Estimates from a network trained on simulations (not simulated directly).

[ML-r2SCAN+rVV10] C5H16CrN2Te4 (P-1, no. 2): electron effective mass for density of states calculations = 3.5 m₀